These calculated values have been blurred a little, so none is exact.

According to approximate HSE06, the binding energy (positive if they attract) (between neutral defects) for Mg on Zn's site next to interstitial Li in wurtzite ZnO (P63mc) equals about 0.02 eV.
Using approximate HSE06, we find that the binding energy (positive if they attract) (between neutral defects) for C on O's site next to a vacancy of O in bixbyite In2O3 (Ia-3) is about 1.2 eV.
Estimated binding energy (positive if they attract) (between neutral defects) for an oxygen divacancy (V(O)–V(O)) in hafnon (HfSiO4) (approximate HSE06): about 0.37 eV.
Estimated binding energy (positive if they attract) (between neutral defects) for the complex formed by Si-site P and C-site O (P(Si)–O(C)) in zinc blende SiC (approximate HSE06): about 1.25 eV.
Density functional theory with approximate HSE06 puts the binding energy (positive if they attract) (between neutral defects) for Ge on Zr's site next to Hf on Zr's site in monoclinic ZrO2 (P21/c) at about -0.02 eV.
Our approximate HSE06 estimate of the binding energy (positive if they attract) (between neutral defects) for the complex formed by W-site Ta and S-site C (Ta(W)–C(S)) in 2H-WS2 is about -0.4 eV.
System: the complex formed by In at a substitutional site and C at a substitutional site (In(Si)–C(Si)) in Si-I; functional: approximate HSE06; binding energy (positive if they attract) (between neutral defects): about 0.9 eV.
Approximate HSE06 | the complex formed by an interstitial F atom and Ga at a substitutional site (F(i)–Ga(Ge)) in diamond-cubic Ge | binding energy (positive if they attract) (between neutral defects) | 0.4 eV
The approximate HSE06 prediction for the binding energy (positive if they attract) (between neutral defects) of Ba on Hf's site next to interstitial Li in monoclinic HfO2 (P21/c) (remark: the host may rearrange around Ba_Hf(0)) is 4.36 eV.
In the approximate HSE06 description of the complex formed by Hf-site Ta and O-site N (Ta(Hf)–N(O)) in monoclinic HfO2 (P21/c), the binding energy (positive if they attract) (between neutral defects) is 3.63 eV.
